Surrogate-model predictions

beta-SiC, Ga-vacancy pair (Ga_C–V_C) / estimated hybrid DFT (HSE06) (remark: shallow levels aren't counted) / transition level above valence band (+2/+1) 0.52 eV
zircon (ZrSiO4), Ga-Ni pair (Ga_Si–Ni_i) / ML-predicted hybrid DFT (HSE06) / binding energy (positive if they attract) (Ga_Si(0) + Ni_i(+2) → Ga_Si–Ni_i(+2)) 1.47 eV
rhombohedral perovskite LaAlO3, Br-Cl pair (Br_O–Cl_O) / estimated hybrid DFT (HSE06) / binding energy (positive if they attract) (Br_O(+1) + Cl_O(+1) → Br_O–Cl_O(+2)) 0.13 eV
baddeleyite-type HfO2, Sc-Si pair (Sc_Hf–Si_Hf) / ML-predicted hybrid DFT (HSE06) (remark: shallow levels aren't counted) / transition level above valence band (+2/+1) 0.26 eV
GaN, C-O pair (C_Ga–O_i) / ML-estimated hybrid DFT (HSE06) (remark: shallow levels aren't counted) / transition level above valence band (+1/-1) 2.1 eV
AlN, Ta-W pair (Ta_Al–W_Al) / estimated hybrid DFT (HSE06) / binding energy (positive if they attract) (Ta_Al(+1) + W_Al(+1) → Ta_Al–W_Al(+2)) 0.22 eV
ZnTe, Ge interstitial migration, +4 charge state / ML-predicted DFT (r2SCAN) / migration barrier 1.38 eV
monoclinic Ga2O3, vacancy-Na pair (V_Ga–Na_i) / ML-estimated hybrid DFT (HSE06) (remark: shallow levels aren't counted) / transition level above valence band (0/-1) 1.38 eV
Si, C-Mn pair (C_Si–Mn_i) / ML-predicted hybrid DFT (HSE06) / binding energy (positive if they attract) (between neutral defects) 0.19 eV
cubic In2O3, F-Li pair (F_i–Li_i) / ML-estimated hybrid DFT (HSE06) / binding energy (positive if they attract) (F_i(-1) + Li_i(+1) → F_i–Li_i(0)) 0.7 eV
SrTiO3 (I4/mcm), Zn migration by the interstitial mechanism, tetragonal, charge 0 / ML-estimated DFT (r2SCAN) / migration barrier 1.14 eV
GaSb, Mg-F pair (Mg_Ga–F_i) / ML-estimated hybrid DFT (HSE06) / binding energy (positive if they attract) (Fermi level at mid-gap) 0.02 eV